# Learned estimates of DFT results for real and hypothetical materials (not first-principles results)

Task: estimate the ML-r2SCAN+rVV10 result for the thallium(10-10)/ML molybdenum ditelluride junction.
Answer: unrelaxed work of separation 0.4 J/m²

Task: estimate the ML-r2SCAN+rVV10 result for the nickel disilicide (110)/ML α-In<sub>2</sub>Se<sub>3</sub> (octahedral indium down) junction.
Answer: unrelaxed work of separation 0.7 J/m²

Task: estimate the ML-r2SCAN+rVV10 result for monolayer BiOI on NbN(100).
Answer: unrelaxed work of separation 0.7 J/m²

Q: What does ML-r2SCAN+rVV10 give for the niobium carbide (100)/ML zirconium disulfide junction?
A: The unrelaxed work of separation is 1.1 J/m².

Q: What does ML-r2SCAN+rVV10 give for the tin(101)/ML platinum ditelluride junction?
A: The unrelaxed work of separation is 0.5 J/m².

Q: What does ML-r2SCAN+rVV10 give for the tungsten disilicide (110)/ML platinum ditelluride junction?
A: The unrelaxed work of separation is 1.4 J/m².

Q: What does ML-r2SCAN+rVV10 give for monolayer MoSi2N4 on Ni(111)?
A: The unrelaxed work of separation is 0.5 J/m².

Q: What does ML-r2SCAN+rVV10 give for the palladium ditelluride/ML molybdenum diselenide junction?
A: The unrelaxed work of separation is 0.3 J/m².

Q: What does ML-r2SCAN+rVV10 give for the vanadium(110)/ML molybdenum diselenide junction?
A: The unrelaxed work of separation is 1.8 J/m².

Task: estimate the ML-r2SCAN+rVV10 result for the nickel(111)/ML phosphorene junction.
Answer: unrelaxed work of separation 3.2 J/m²

Q: What does ML-r2SCAN+rVV10 give for the zirconium silicon telluride/ML tin diselenide junction?
A: The unrelaxed work of separation is 0.3 J/m².

Task: estimate the ML-r2SCAN+rVV10 result for the Ti<sub>3</sub>C<sub>2</sub>Cl<sub>2</sub>/ML MoSSe (Se side down) junction.
Answer: unrelaxed work of separation 0.3 J/m²

Q: What does ML-r2SCAN+rVV10 give for the Cu<sub>3</sub>Au(111)/ML arsenene junction?
A: The unrelaxed work of separation is 1.1 J/m².

Q: What does ML-r2SCAN+rVV10 give for the zirconium silicon selenide/ML tin monoxide junction?
A: The unrelaxed work of separation is 0.3 J/m².

Task: estimate the ML-r2SCAN+rVV10 result for the silver(111)/ML zirconium disulfide junction.
Answer: unrelaxed work of separation 0.9 J/m²

Q: What does ML-r2SCAN+rVV10 give for the zirconium nitride (100)/ML gallium selenide junction?
A: The unrelaxed work of separation is 1.2 J/m².

Task: estimate the ML-r2SCAN+rVV10 result for monolayer SnS on NiTe2.
Answer: unrelaxed work of separation 0.4 J/m²

Q: What does ML-r2SCAN+rVV10 give for monolayer BiOCl on RhTe2?
A: The unrelaxed work of separation is 0.2 J/m².

Q: What does ML-r2SCAN+rVV10 give for the copper(110)/ML molybdenum diselenide junction?
A: The unrelaxed work of separation is 1.0 J/m².

Task: estimate the ML-r2SCAN+rVV10 result for the CuZn(110)/ML platinum diselenide junction.
Answer: unrelaxed work of separation 0.9 J/m²

Task: estimate the ML-r2SCAN+rVV10 result for the Td-MoTe<sub>2</sub>/ML bismuth telluride junction.
Answer: unrelaxed work of separation 0.3 J/m²

Q: What does ML-r2SCAN+rVV10 give for monolayer SnS on RhTe2?
A: The unrelaxed work of separation is 0.4 J/m².

Q: What does ML-r2SCAN+rVV10 give for monolayer MoS2 on TaC(100)?
A: The unrelaxed work of separation is 0.8 J/m².

Q: What does ML-r2SCAN+rVV10 give for the zinc(0001)/ML zirconium nitride chloride junction?
A: The unrelaxed work of separation is 0.3 J/m².

Task: estimate the ML-r2SCAN+rVV10 result for monolayer BiOI on Rh(111).
Answer: unrelaxed work of separation 0.8 J/m²

Q: What does ML-r2SCAN+rVV10 give for the hafnium nitride (100)/ML WSSe (S side down) junction?
A: The unrelaxed work of separation is 1.4 J/m².

Q: What does ML-r2SCAN+rVV10 give for the Ti<sub>3</sub>C<sub>2</sub>Cl<sub>2</sub>/ML zirconium disulfide junction?
A: The unrelaxed work of separation is 0.2 J/m².

Task: estimate the ML-r2SCAN+rVV10 result for the platinum(111)/ML tungsten diselenide junction.
Answer: unrelaxed work of separation 0.9 J/m²

Task: estimate the ML-r2SCAN+rVV10 result for the palladium ditelluride/ML zirconium trisulfide junction.
Answer: unrelaxed work of separation 0.3 J/m²

Task: estimate the ML-r2SCAN+rVV10 result for the ruthenium dioxide (110)/ML tungsten diselenide junction.
Answer: unrelaxed work of separation 0.4 J/m²

Q: What does ML-r2SCAN+rVV10 give for monolayer PdSe2 on Pt(111)?
A: The unrelaxed work of separation is 1.8 J/m².

Task: estimate the ML-r2SCAN+rVV10 result for the thallium(0001)/ML hafnium disulfide junction.
Answer: unrelaxed work of separation 0.6 J/m²